Values estimated by a neural network for possibly hypothetical materials

Calculations on Sr3La4Te8 [C2/m] with ML-r2SCAN+rVV10 yield a formation energy of -1.91 eV per atom.
Calculations on GaB3As4 [Fmm2] with ML-HSE06 hybrid DFT yield an optical dielectric constant of 10.2.
With ML-r2SCAN+rVV10, we obtain for CaPtPb2 [Cmcm] a formation energy of -0.57 eV per atom.
Calculations on a (0 0 1)-oriented surface of GdTlTe2Pb2Se8 [P-1] with ML-r2SCAN meta-GGA yield an ionisation energy of 5.03 eV.